Approximate values: calculated results with some random noise added.

Approximate HSE06 predicts the band offset shift (Al$_{0.5}$Ga$_{0.5}$As − GaAs) for Bi replacing As at the interface between Al$_{0.5}$Ga$_{0.5}$As and the GaAs(001) substrate (sheet concentration of 1.56×10¹⁴ atoms/cm²) to be 0.00 eV.
Going by approximate r2SCAN, the band offset shift (In$_{0.25}$Ga$_{0.75}$As − GaAs) for a substitutional Fe impurity (Ga or In site) at the In$_{0.25}$Ga$_{0.75}$As/GaAs(001) interface (sheet concentration of 1.56×10¹⁴ atoms/cm²) should be 0.0 eV.
What does approximate r2SCAN give for the band offset shift (GaAs − Ge) of the GaAs/Ge(001) heterojunction with Pb replacing an interfacial Ge atom (sheet concentration of 1.55×10¹⁴ atoms/cm²)? 0.06 eV.
Turning to C replacing Ge or Si at the interface between Si$_{0.5}$Ge$_{0.5}$ and the Si(110) substrate (sheet concentration of 1.19×10¹⁴ atoms/cm²) (remark: the alloy is an ordered stand-in), the approximate HSE06 band offset shift (Si$_{0.5}$Ge$_{0.5}$ − Si) amounts to -0.01 eV.
The short answer is that the approximate r2SCAN band offset shift (Si$_{0.5}$Ge$_{0.5}$ − Si) for C replacing Ge or Si at the interface between Si$_{0.5}$Ge$_{0.5}$ and the Si(111) substrate (sheet concentration of 0.65×10¹⁴ atoms/cm²) (remark: the alloy is an ordered stand-in) is -0.01 eV.
Applied to the oxygen interstitial defect at the interface formed by Si$_{0.75}$Ge$_{0.25}$ on the (001) face of silicon (sheet concentration of 1.69×10¹⁴ atoms/cm²) (remark: the alloy is an ordered stand-in; a nearly equal site gives another shift), approximate r2SCAN gives the band offset shift (Si$_{0.75}$Ge$_{0.25}$ − Si) as 0.07 eV.
For B in place of Ga or In at the interface of In0.5Ga0.5As on InP(001) (1.43×10¹⁴ per cm²), we find the approximate r2SCAN band offset shift (In$_{0.5}$Ga$_{0.5}$As − InP) to be 0.0 eV.
Question: For a substitutional B impurity (Al or Ga site) at the Al$_{0.25}$Ga$_{0.75}$N/GaN(0001) interface (sheet concentration of 2.85×10¹⁴ atoms/cm²), what is the band offset shift (Al$_{0.25}$Ga$_{0.75}$N − GaN) in approximate HSE06? Answer: 0.0 eV.
The approximate r2SCAN prediction for the shift of ΔE$_{v}$ and ΔE$_{c}$ (Si − Si$_{0.75}$Ge$_{0.25}$) of C substituting for Ge or Si at the Si/Si$_{0.75}$Ge$_{0.25}$(001) interface (sheet concentration of 0.41×10¹⁴ atoms/cm²) (remark: the alloy is an ordered stand-in) is 0.0 eV.
The approximate r2SCAN number for the band offset shift (InAs − GaSb) of Sc replacing Ga at the interface between InAs and the GaSb(001) substrate (sheet concentration of 1.33×10¹⁴ atoms/cm²) is about -0.04 eV.
Note that the approximate r2SCAN band offset shift (AlAs − GaAs) for Bi replacing As at the interface between AlAs and the GaAs(001) substrate (sheet concentration of 1.56×10¹⁴ atoms/cm²) is -0.01 eV.
Question: For P replacing N at the interface between In$_{0.25}$Ga$_{0.75}$N and the GaN(0001) substrate (sheet concentration of 2.85×10¹⁴ atoms/cm²), what is the band offset shift (In$_{0.25}$Ga$_{0.75}$N − GaN) in approximate HSE06? Answer: -0.18 eV.
The approximate r2SCAN result for the band offset shift (Al$_{0.25}$Ga$_{0.75}$N − GaN) of As replacing N at the interface between Al$_{0.25}$Ga$_{0.75}$N and the GaN(0001) substrate (sheet concentration of 0.71×10¹⁴ atoms/cm²) is -0.04 eV.
Within approximate r2SCAN, the band offset shift (Al$_{0.5}$Ga$_{0.5}$As − GaAs) for Sb in place of As at the interface of Al0.5Ga0.5As on GaAs(001) (1.56×10¹⁴ per cm²) comes to 0.02 eV.
In the approximate r2SCAN description of Sn replacing Ge or Si at the interface between Si$_{0.75}$Ge$_{0.25}$ and the Si(110) substrate (sheet concentration of 0.6×10¹⁴ atoms/cm²) (remark: the alloy is an ordered stand-in), the band offset shift (Si$_{0.75}$Ge$_{0.25}$ − Si) is 0.02 eV.
For Sn substituting for Ge or Si at the interface of Ge grown on Si$_{0.25}$Ge$_{0.75}$(001) (sheet concentration of 1.59×10¹⁴ atoms/cm²) (remark: the alloy is an ordered stand-in), the shift of ΔE$_{v}$ and ΔE$_{c}$ (Ge − Si$_{0.25}$Ge$_{0.75}$) expected from approximate HSE06 is 0.02 eV.
With approximate r2SCAN, the band offset shift (GaAs − Ge) for the oxygen interstitial defect at the interface formed by GaAs on the (001) face of germanium (sheet concentration of 0.78×10¹⁴ atoms/cm²) (remark: a nearly equal site gives another shift) is 0.0 eV.
Density functional theory with approximate r2SCAN puts the band offset shift (Al$_{0.25}$Ga$_{0.75}$N − GaN) for a substitutional In impurity (Al or Ga site) at the Al$_{0.25}$Ga$_{0.75}$N/GaN(0001) interface (sheet concentration of 0.71×10¹⁴ atoms/cm²) at -0.02 eV.
